ML-r²SCAN predicts that orthorhombic Sc4Al6Zn3Cu3 (space group Fmmm) has an imaginary dielectric function ε_2 (interband only) at 2 eV of 20.
ML-r²SCAN predicts that tetragonal AlRh2PdB (space group P4/mmm) has a product of resistivity and mean free path of 101 ×10⁻¹⁶ Ω m².
ML-r²SCAN+rVV10 predicts that rhombohedral KAu3SnAl2Te6 (space group R3) has a density ρ of 6.3 g cm⁻³.
ML-r²SCAN+rVV10 predicts that cubic ordered Ba0.25Sr0.75S (space group Pm-3m) has a phonon contribution to the Helmholtz free energy (T = 100 K) of 23 meV atom⁻¹.
ML-r²SCAN+rVV10 gives a film of C2/c SrGeO3 (10-1) on P-6m2 GaSe (0001) a dipole potential step across the interface of 0.1 eV.
ML-r²SCAN predicts that orthorhombic La5Sr3 (space group Cmmm) has a root-mean-square Fermi velocity of 2.6 ×10⁵ m/s.
ML-r²SCAN shifted to the HSE06 gap predicts that BaAl2Si2O8 (space group P21/c) has a photon energy hν at the 1 per micron onset of direct absorption of 7.7 eV.
ML-r²SCAN predicts that monoclinic Bi3AlMo2O12 (space group C2/c) (for T = 300 K) has an isochoric volumetric heat capacity of 2.3 MJ/(m³ K).
ML-r²SCAN gives trigonal Ta2CS (space group P3m1) a longitudinal wave speed c_L of 4.7 km s⁻¹.
ML-r²SCAN+U predicts that orthorhombic NdLaSe3 (space group Pnma) (for T = 300 K) has a percentage of lattice thermal conductivity from wave-like tunnelling of 9.
ML-HSE gives the monoclinic Ba4Cu2O7 (100) surface (space group P21/c) (from the bulk band edges) an electron affinity (EA) of 1.5 eV.
ML-r²SCAN gives orthorhombic Ba3Tl11 (space group Immm) an imaginary dielectric function ε_2 (interband only) at 0.75 eV of 59.